ML estimates for possibly hypothetical materials (not first-principles results):

- VCrMnGa in F-43m, #216: ML-DFT-r2SCAN estimated bandgap 0.00 eV
- Ta5IrGa2 in I4/mcm: ML-DFT-r2SCAN estimated bandgap 0.00 eV
- TiSiSnIr2Rh10 in P21/m, #11: ML-DFT-r2SCAN estimated bandgap 0.00 eV
- Mg3CoAl3Si2 in P-62m, #189: ML-DFT-r2SCAN estimated bandgap 0.00 eV